{"compound": "W", "space_group": "P6/mmm", "system": "dilute Sr solute", "method": "ML-r2SCAN", "heat of solution ΔH_sol from the pure element [eV]": 6.59}
{"compound": "monolayer ZrS3 on Ti3C2Cl2", "method": "ML-r2SCAN+rVV10 with HSE06 band edges", "remark": "this method failed a lab check", "n-SBH [eV]": 0.18}
{"compound": "Ga2GeSe", "space_group": "I-42d, No. 122", "system": "N substituting for Se (NSe)", "method": "ML-HSE06", "remark": "further charges may be stable", "ε(−/0) − Ev [eV]": 0.01}
{"compound": "1L Bi2Se3 in contact with Ag(111)", "method": "ML-r2SCAN+rVV10 with HSE06 band edges", "remark": "this method failed a lab check", "n-SBH [eV]": -0.89}
{"compound": "glassy Ge0.06Si0.17Sb0.77", "method": "ML-r2SCAN+rVV10", "remark": "a learned potential made the glass", "Young's modulus of elasticity [GPa]": 35.6}
{"compound": "amorphous Si17Sb6Te44Se33", "method": "ML-r2SCAN+D3", "remark": "a learned potential made the glass", "estimated Eg (without band tails) [eV]": 1.32}
{"compound": "N8SiTi7", "space_group": "Fm-3m, No. 225", "system": "(100) surface", "method": "ML-r2SCAN", "r²SCAN adsorption energy of OH [eV]": -1.51}
{"compound": "AlN2Ta3", "space_group": "P63/mmc, No. 194", "method": "ML-r2SCAN, quasi-harmonic to first order", "r2SCAN-calculated average linear thermal expansivity at T = 300 K [10⁻⁶/K]": 6.0}
{"compound": "HfLa2O6Sn", "space_group": "P-1, No. 2", "method": "ML-r2SCAN", "estimated band-gap energy [eV]": 2.51}
{"compound": "Ta3Nb/amorphous Al2O3 interface", "method": "ML-r2SCAN", "remark": "a learned potential made the glass; this method failed a lab check", "effective work function of the metal on the dielectric [eV]": 3.86}
{"compound": "BaGdGeHfO11Sc3", "space_group": "C2/c, No. 15", "method": "ML-HSE06", "high-frequency dielectric constant": 3.72}
{"compound": "1L GeSe in contact with CuZn(110)", "method": "ML-r2SCAN+rVV10 with HSE06 band edges", "remark": "this method failed a lab check", "n-SBH [eV]": 0.97}
{"compound": "NaNdIr4Si4", "space_group": "P4/mmm", "method": "ML-r2SCAN, from the Fermi surface", "directionally averaged Drude plasma energy [eV]": 3.90}
{"compound": "C4CaO10Pb2Zr", "space_group": "P-1, No. 2", "method": "ML-r2SCAN", "bulk modulus K [GPa]": 53}
{"compound": "Sr3B2N4", "space_group": "P212121", "method": "ML-HSE06 with spin-orbit coupling where it matters, averaged at 300 K, over all directions", "average hole effective mass (HSE06) [m_e]": 5.4}
{"compound": "O8ReSc7", "space_group": "Fm-3m, No. 225", "system": "(100) surface", "method": "ML-RPBE", "ΔE_OH* (RPBE) [eV]": -1.61}
{"compound": "AcBr2HO", "space_group": "P21/m, No. 11", "method": "ML-r2SCAN+rVV10", "formation enthalpy [eV/atom]": -2.29}
{"compound": "glassy Ga0.15Si0.19Se0.66", "method": "an ML model of a learned potential", "ρ [g cm⁻³]": 3.66}
{"compound": "GdNaO6SiTi", "space_group": "P-1, No. 2", "system": "(010) surface", "method": "ML-r2SCAN", "γ_surf [J/m²]": 0.97}
{"compound": "AlCu3Sr4", "space_group": "Pmm2, No. 25", "method": "ML-r2SCAN", "plasma frequency [eV]": 3.37}
{"compound": "C8H12Cl4N4Sn", "space_group": "Cc, No. 9", "method": "ML-HSE06", "high-frequency dielectric constant": 2.73}
{"compound": "K2Mo2O8Sr", "space_group": "R-3m, No. 166", "system": "Ba substituting for K (BaK), growth conditions most conducive to defect formation", "method": "ML-r2SCAN with HSE06 band edges", "remark": "further charges may be stable", "defect formation energy E^f for a mid-gap Fermi level [eV]": -0.97}
{"compound": "Na3Fe2(PO4)3", "space_group": "P21/c", "method": "ML-r2SCAN+U", "static k value": 10.2}
{"compound": "Ru(0001)/ZnAl2O4(001)", "method": "ML-r2SCAN+rVV10 with HSE06 band edges", "n-SBH [eV]": 2.68}
{"compound": "interface of AgNbO3 with KTaO3, (001) orientation, at the in-plane lattice constant of CaTiO3", "method": "an ML model of a dielectric-dependent hybrid+SOC", "remark": "this method failed a lab check", "band offset CBM(KTaO3) − CBM(AgNbO3) [eV]": 0.63}
{"compound": "Y6Pa3Al4V11O50", "space_group": "P-1", "system": "at 300 K", "method": "ML-r2SCAN", "isotope-pure lattice thermal conductivity (LTC) [W/m·K]": 2.53}
{"compound": "glassy Sb0.61Te0.19Se0.2", "method": "ML-r2SCAN with HSE06's shift", "remark": "a learned potential made the glass; this method failed a lab check", "estimated optical band gap (Tauc) [eV]": 0.41}
{"compound": "amorphous Sb32Se47S21", "method": "ML-r2SCAN+rVV10", "remark": "a learned potential made the glass", "formation energy per atom [eV/atom]": -0.12}
{"compound": "AgBa2H2InP2", "space_group": "Pmna, No. 53", "method": "ML-r2SCAN", "bulk modulus K [GPa]": 42.0}
{"compound": "LaSc4Zn5", "space_group": "P4/mmm, No. 123", "method": "ML-r2SCAN", "bulk modulus K [GPa]": 73}
{"compound": "IrK3Po3", "space_group": "C2/c, No. 15", "method": "ML-r2SCAN", "r2SCAN electronic dielectric constant": 8.4}
{"compound": "As4BeSn2Zn", "space_group": "I-4, No. 82", "system": "missing Zn atom (VZn)", "method": "ML-r2SCAN with HSE06 band edges", "remark": "further charges may be stable", "ε(−/0) − Ev [eV]": 0.19}